AgCd2Br5 (Cmcm, orthorhombic), T = 300 K
functional: ML-r²SCAN
median speed of heat-carrying phonons: 1.3 km/s